Estimated by a model fitted to DFT

P-3m1 Ti2O(0001) on P-6m2 ZrTe(11-20)
functional: ML-predicted r2SCAN+rVV10
work of interfacial separation: 2.84 J/m²

TaP (001)/AuSn₄ (001) interface
functional: ML-predicted r2SCAN+rVV10
work of interfacial separation: 2.83 J/m²

P212121 ZnO2H2(001) on Pca21 HfO2(110)
functional: ML-predicted r2SCAN+rVV10
work of interfacial separation: 1.96 J/m²

Ti₄O₅ (101)/Hf₃Si₂ (110) interface
functional: ML-predicted r2SCAN+rVV10
work of interfacial separation: 3.75 J/m²

PdTe (10-10)/WSi₂ (001) interface
functional: ML-predicted r2SCAN+rVV10
work of interfacial separation: 1.33 J/m²

Ra (110)/TaN (10-11) [P-62m] interface
functional: ML-predicted r2SCAN+rVV10
work of interfacial separation: 1.48 J/m²

P4/nmm TaMoN(001) on Fm-3m HgPo(110)
functional: ML-predicted r2SCAN+rVV10
work of interfacial separation: 1.35 J/m²

I4/mcm W5Si3(101) on I4/mcm W2B(211)
functional: ML-predicted r2SCAN+rVV10
work of interfacial separation: 5.16 J/m²

In₂S₃ (001)/Cu₃VS₄ (100) interface
functional: ML-predicted r2SCAN+rVV10
work of interfacial separation: 0.85 J/m²

NbIr (101)/AgAlTe₂ (110) interface
functional: ML-predicted r2SCAN+rVV10
remark: this method failed a lab check: work of separation
work of interfacial separation: 1.8 J/m²

C2/m Pt3Si(10-1) on I41/amd Sn(100)
functional: ML-predicted r2SCAN+rVV10
work of interfacial separation: 2.19 J/m²

WSe₂ (0001)/BaSiO₃ (001) interface
functional: ML-predicted r2SCAN+rVV10
work of interfacial separation: 0.33 J/m²

ZnSe (110)/InI (010) interface
functional: ML-predicted r2SCAN+rVV10
work of interfacial separation: 0.28 J/m²

Ca (001) bonded to baryte-type BaSO₄ (100)
functional: ML-predicted r2SCAN+rVV10
remark: this method failed a lab check: a work of adhesion's change between two substrates
work of separation (WoS): 0.97 J/m²

Cu₂CdSnTe₄ (001)/ZnTe (110) interface
functional: ML-predicted r2SCAN+rVV10
work of interfacial separation: 0.27 J/m²

Pna21 MgSiN2(100) on R-3m AgInO2(01-12)
functional: ML-predicted r2SCAN+rVV10
work of interfacial separation: 1.74 J/m²

NaH (100)/B₆O (01-12) interface
functional: ML-predicted r2SCAN+rVV10
work of interfacial separation: 1.54 J/m²

Cd (0001) bonded to CuAl2-type Ni₂B (112)
functional: ML-predicted r2SCAN+rVV10
remark: this method has passed no lab check, and failed one on pairs that react
work of separation (WoS): 2.47 J/m²

Na (100)/rhombohedral GeTe (11-20) interface
functional: ML-predicted r2SCAN+rVV10
remark: this method failed a lab check: work of separation
work of interfacial separation: 0.91 J/m²

SrHg (100)/VRh₃ (111) interface
functional: ML-predicted r2SCAN+rVV10
work of interfacial separation: 2.54 J/m²

C2/m CuAl(10-1) on Pm-3m ZrIr3(100)
functional: ML-predicted r2SCAN+rVV10
work of interfacial separation: 5.45 J/m²

P63/mmc Co(0001) on P4mm PbTiO3(100)
functional: ML-predicted r2SCAN+rVV10
remark: this method failed a lab check: work of separation
work of interfacial separation: 1.52 J/m²

Ru (10-10)/LaCuO₂ (11-20) interface
functional: ML-predicted r2SCAN+rVV10
remark: this method failed a lab check: work of separation
work of interfacial separation: 1.58 J/m²

Ni (110)/TaRuSb (110) interface
functional: ML-predicted r2SCAN+rVV10
remark: this method failed a lab check: work of separation
work of interfacial separation: 4.13 J/m²